Properties predicted by machine learning for real and hypothetical materials (not calculations):

Crystal & Functional & Remark & Result \\
\hline
In$_{0.25}$Ga$_{0.75}$As$_{0.75}$Sb$_{0.25}$–In$_{0.125}$Al$_{0.6875}$Ga$_{0.1875}$Sb heterointerface, pseudomorphic on In$_{0.1875}$Ga$_{0.8125}$Sb(001) & ML-HSE06 with spin–orbit coupling & this method failed a lab check & conduction band step from In$_{0.25}$Ga$_{0.75}$As$_{0.75}$Sb$_{0.25}$ to In$_{0.125}$Al$_{0.6875}$Ga$_{0.1875}$Sb 1.29 eV \\
In$_{0.0625}$Ga$_{0.9375}$As–In$_{0.5}$Al$_{0.5}$As$_{0.375}$P$_{0.625}$ heterointerface, pseudomorphic on In$_{0.25}$Ga$_{0.75}$As(001) & ML-HSE06 with spin–orbit coupling & this method failed a lab check & conduction band step from In$_{0.0625}$Ga$_{0.9375}$As to In$_{0.5}$Al$_{0.5}$As$_{0.375}$P$_{0.625}$ 0.48 eV \\
GaAs–In$_{0.8125}$Ga$_{0.1875}$As$_{0.6875}$P$_{0.3125}$ heterointerface, pseudomorphic on InP(001) & ML-HSE06 with spin–orbit coupling & this method failed a lab check & conduction band step from GaAs to In$_{0.8125}$Ga$_{0.1875}$As$_{0.6875}$P$_{0.3125}$ -0.21 eV \\
Si$_{0.71875}$Ge$_{0.28125}$–Si$_{0.40625}$Ge$_{0.53125}$Sn$_{0.0625}$ heterointerface, pseudomorphic on ZnSe(001) & ML-HSE06 with spin–orbit coupling & this method failed a lab check & conduction band step from Si$_{0.71875}$Ge$_{0.28125}$ to Si$_{0.40625}$Ge$_{0.53125}$Sn$_{0.0625}$ 0.36 eV \\
Al$_{0.4375}$Ga$_{0.5625}$As$_{0.9375}$Sb$_{0.0625}$–GaAs heterointerface, pseudomorphic on In$_{0.125}$Al$_{0.875}$As(001) & ML-HSE06 with spin–orbit coupling & this method failed a lab check & conduction band step from Al$_{0.4375}$Ga$_{0.5625}$As$_{0.9375}$Sb$_{0.0625}$ to GaAs -0.37 eV \\
In0.25Al0.125Ga0.625As/In0.125Ga0.875As0.5P0.5 on GaAs(001) & ML-HSE06 with spin–orbit coupling & this method failed a lab check & conduction band step from In$_{0.25}$Al$_{0.125}$Ga$_{0.625}$As to In$_{0.125}$Ga$_{0.875}$As$_{0.5}$P$_{0.5}$ 0.25 eV \\
In$_{0.9375}$Ga$_{0.0625}$As–AlAs$_{0.125}$Sb$_{0.875}$ heterointerface, pseudomorphic on InAs(001) & ML-HSE06 with spin–orbit coupling & this method failed a lab check & conduction band step from In$_{0.9375}$Ga$_{0.0625}$As to AlAs$_{0.125}$Sb$_{0.875}$ 1.35 eV \\
Si$_{0.84375}$Ge$_{0.15625}$–Si$_{0.96875}$Ge$_{0.03125}$ heterointerface, pseudomorphic on Ge(110) & ML-HSE06 with spin–orbit coupling & this method failed a lab check & conduction band step from Si$_{0.84375}$Ge$_{0.15625}$ to Si$_{0.96875}$Ge$_{0.03125}$ -0.07 eV \\
In$_{0.4375}$Ga$_{0.5625}$As–Hg$_{0.125}$Zn$_{0.875}$S$_{0.875}$Se$_{0.125}$ heterointerface, pseudomorphic on GaAs(001) & ML-HSE06 with spin–orbit coupling & this method failed a lab check & conduction band step from In$_{0.4375}$Ga$_{0.5625}$As to Hg$_{0.125}$Zn$_{0.875}$S$_{0.875}$Se$_{0.125}$ 0.31 eV \\
AlSb/In0.25Al0.75As on In0.625Al0.375As(001) & ML-HSE06 with spin–orbit coupling & this method failed a lab check & conduction band step from AlSb to In$_{0.25}$Al$_{0.75}$As -0.17 eV \\
Hg$_{0.0625}$Zn$_{0.9375}$Te–Cd$_{0.6875}$Mg$_{0.3125}$Se$_{0.9375}$Te$_{0.0625}$ heterointerface, pseudomorphic on ZnTe(001) & ML-HSE06 with spin–orbit coupling & this method failed a lab check & conduction band step from Hg$_{0.0625}$Zn$_{0.9375}$Te to Cd$_{0.6875}$Mg$_{0.3125}$Se$_{0.9375}$Te$_{0.0625}$ -0.91 eV \\
In$_{0.375}$Ga$_{0.625}$As–Al$_{0.8125}$Ga$_{0.1875}$As$_{0.375}$Sb$_{0.625}$ heterointerface, pseudomorphic on InP(001) & ML-HSE06 with spin–orbit coupling & this method failed a lab check & conduction band step from In$_{0.375}$Ga$_{0.625}$As to Al$_{0.8125}$Ga$_{0.1875}$As$_{0.375}$Sb$_{0.625}$ 0.94 eV \\
Zn$_{0.125}$Mg$_{0.875}$S$_{0.875}$Te$_{0.125}$–In$_{0.5625}$Al$_{0.4375}$P heterointerface, pseudomorphic on GaAs(001) & ML-HSE06 with spin–orbit coupling & this method failed a lab check & conduction band step from Zn$_{0.125}$Mg$_{0.875}$S$_{0.875}$Te$_{0.125}$ to In$_{0.5625}$Al$_{0.4375}$P -0.17 eV \\
In$_{0.5625}$Al$_{0.4375}$P–In$_{0.125}$Al$_{0.6875}$Ga$_{0.1875}$P heterointerface, pseudomorphic on AlAs$_{0.5}$P$_{0.5}$(001) & ML-HSE06 with spin–orbit coupling & this method failed a lab check & conduction band step from In$_{0.5625}$Al$_{0.4375}$P to In$_{0.125}$Al$_{0.6875}$Ga$_{0.1875}$P -0.16 eV \\
InAs$_{0.4375}$P$_{0.5625}$–In$_{0.625}$Al$_{0.3125}$Ga$_{0.0625}$As heterointerface, pseudomorphic on InAs(110) & ML-HSE06 with spin–orbit coupling & this method failed a lab check & conduction band step from InAs$_{0.4375}$P$_{0.5625}$ to In$_{0.625}$Al$_{0.3125}$Ga$_{0.0625}$As 0.10 eV \\
In0.125Ga0.875As0.625Sb0.375/In0.4375Ga0.5625As0.8125P0.1875 on Al0.0625Ga0.9375As(001) & ML-HSE06 with spin–orbit coupling & this method failed a lab check & conduction band step from In$_{0.125}$Ga$_{0.875}$As$_{0.625}$Sb$_{0.375}$ to In$_{0.4375}$Ga$_{0.5625}$As$_{0.8125}$P$_{0.1875}$ -0.25 eV \\